Neural-network predictions for materials that may not exist (not first-principles results)

ML-r2SCAN predicts that Be$_3$SiO$_5$ (space group P2$_1$) has a static ε$_r$ of 6.23. ML-r2SCAN+U and HSE06 gives GaPO4 (space group P4/mmm) a static ε$_r$ of 10.8. ML-r2SCAN and r2SCAN+rVV10 predicts that In$_2$SiTe (space group I-42d) has a static ε$_r$ of 15.5. ML-r2SCAN and r2SCAN+rVV10 predicts that PTeSe$_3$ (space group P2$_1$/c) has a static ε$_r$ of 13.2. ML-r2SCAN+U and HSE06 gives CaMn(SiO$_3$)$_2$ (space group R-3) a static ε$_r$ of 9.3. ML-r2SCAN predicts that ordered Sr$_{0.8}$Ca$_{0.2}$O (space group C2/m) has a static ε$_r$ of 17.3. ML-r2SCAN and r2SCAN+rVV10 gives BaSr$_7$Sn$_{24}$Te$_{28}$Se$_4$ (space group Imm2) a static ε$_r$ of 94. ML-r2SCAN gives CaAlBS$_4$ (space group Ama2) a static ε$_r$ of 9.4. ML-PBE0 predicts that Hf$_2$ZrSiO$_8$ (space group I-42m) has a static ε$_r$ of 20.9. ML-r2SCAN gives alpha-K$_2$TaF$_7$ a static ε$_r$ of 6.9. ML-r2SCAN+U+rVV10 and HSE06 gives ZnFeAg$_2$F$_{15}$ (space group P-3m1) a static ε$_r$ of 6.8. ML-HSEsol predicts that CeYTlP$_3$S$_{10}$ (space group P2$_1$) has a static ε$_r$ of 11.2. ML-r2SCAN and r2SCAN+rVV10 gives CaCd2CuS4 (space group I-4) a static ε$_r$ of 10.1. ML-r2SCAN+U, with HSE06's ε∞ gives AgMn2O4 (space group P21/m) a static ε$_r$ of 12.0. ML-HSEsol predicts that MgSe (space group P3$_1$21) has a static ε$_r$ of 8.3. ML-r2SCAN gives Zn$_2$GeSiN$_4$ (space group I-4) a static ε$_r$ of 9.7. ML-r2SCAN0 gives Ba$_3$CaHf$_4$Se$_{12}$ (space group Ibam) a static ε$_r$ of 32.1. ML-r2SCAN and r2SCAN+rVV10 gives KPdAsS$_4$ (space group P4$_2$/mnm) a static ε$_r$ of 6.11. ML-r2SCAN gives SrMg$_2$MoN$_4$ (space group Pmn2$_1$) a static ε$_r$ of 10.8. ML-HSE06 predicts that willemite-type Zn$_2$GeO$_4$ has a static ε$_r$ of 7.5. ML-r2SCAN, with HSE06's ε∞ predicts that TiOsAsO6 (space group P42nm) has a static ε$_r$ of 34.5. ML-r2SCAN+U and HSE06 predicts that B$_2$TeMoW$_2$O$_{11}$ (space group P2$_1$/c) has a static ε$_r$ of 14.8. ML-r2SCAN gives Lu$_{10}$TaNb$_9$O$_{40}$ (space group P2) a static ε$_r$ of 23.8. ML-r2SCAN gives Ra$_6$Ca$_7$H$_{26}$ (space group C2/m) a static ε$_r$ of 12.4.